Within ML-r2SCAN, La on c-BN(001) is found to have an interfacial energy per unit area (γ_int) of 1.9 J/m^2.